ML estimates for materials that may not exist (not calculations).

Compound, Symmetry, Theory, rms electron group velocity at EF [×10⁵ m/s]
PtSn4Fe2Ga4, Cmme, ML-r2SCAN meta-GGA, 4.64
CaTaSb, Fddd, ML-r2SCAN meta-GGA, 3.35
Cu3Ca2Si, Fmmm, ML-r2SCAN meta-GGA, 5.22
MgPdAu, Cm, ML-r2SCAN meta-GGA, 9.8